LiNbO<sub>2</sub> (No. 160), Hg<sub>O</sub> defect, Δμ at the growth limit of lowest defect ΔH<sub>f</sub>; ML-r2SCAN with HSE06 band edges (remark: further charges may be stable); formation energy with Fermi level in mid gap: 3.6 eV
Ca2FeN2 (Pnma); ML-r2SCAN, quasi-harmonic to first order; mean linear thermal expansion at 300 K by r2SCAN: 10 10⁻⁶/K
Na3Lu2Ti3O2 (P-6m2); ML-r²SCAN; shear modulus: 25 GPa
In<sub>0.625</sub>Ga<sub>0.375</sub>As/In<sub>0.3125</sub>Al<sub>0.25</sub>Ga<sub>0.4375</sub>As on Ge(110); ML-HSE06 with spin–orbit coupling (remark: this method failed a lab check); hole barrier from the first layer into the second: 0.3 eV
O<sub>9</sub>S<sub>3</sub> (No. 160); ML-r²SCAN; electronic permittivity: 2.2
non-crystalline S-As-Ga (32 at.% As and 7 at.% Ga, balance S); ML-HSE06 (remark: a learned potential made the glass); estimated gap without tail states: 2.5 eV
Cl<sub>3</sub>FrSn (No. 62); ML-HSE06; electronic permittivity: 3.7
beryl (Al<sub>2</sub>Be<sub>3</sub>O<sub>18</sub>Si<sub>6</sub>); ML-r2SCAN, quasi-harmonic to first order; mean linear thermal expansion at 300 K by r2SCAN: 0 10⁻⁶/K